Estimates from a network trained on simulations for real and hypothetical materials:

formula & space group & theory & estimated band gap [eV] \\
\hline
SrIr2O4 & Pnma & ML-r²SCANh & 2.3 \\